These calculated values have been blurred a little, so none is exact

| Compound | Symmetry | System | Method | Remark | Result |
|---|---|---|---|---|---|
| 2H-tungsten diselenide | - | v_W-Re_W pair | approximate DFT-HSE06 | the donor level of Re_W is probably too deep | binding energy of the complex (n-type limit, E_F = E_c, energy cost of separating the pair) 0.89 eV |
| zinc oxide (ZnO) | - | Li_Zn-Li_Zn pair | approximate DFT-HSE06 | a level of Li_Zn(0) may be missing; Li_Zn probably holds its hole too weakly here | binding energy of the complex (neutral pair from neutral constituents, energy cost of separating the pair) -0.13 eV |
| boron nitride (BN) | P63/mmc, No. 194 | sulfur interstitial migration, hexagonal, neutral charge state | approximate DFT-HSE06 | - | migration barrier in the (0 0 1) plane 0.36 eV |
| sapphire (aluminum oxide) | - | point defect Li_Al | approximate DFT-HSE06 | - | acceptor ionization energy (0/−) 1.18 eV |